Output of a DFT surrogate for possibly hypothetical materials (not simulated directly).

| Formula | Space group | System | Functional | Remark | Result |
|---|---|---|---|---|---|
| Rb6Li3Nb2AsO12 | Pmc2_1 | barium-for-rubidium substitution | ML-DD-RSH-CAM | further charges may be stable | trap level Et − Ev (1+/0) 6.63 eV |
| Ce4ZnS2 | Cmcm | - | ML-r2SCAN | - | Drude plasma frequency 1.73 eV |
| monolayer ZrSe2 in contact with W(110) | - | - | ML-r2SCAN+rVV10 with HSE06 band edges | this method failed a lab check | n-SBH 0.37 eV |
| CuGaTe2(110)/TiO2(100) [P4_2/mnm] | - | - | ML-r2SCAN+rVV10 with HSE06 band edges | - | VBO (CuGaTe2 relative to TiO2) 2.85 eV |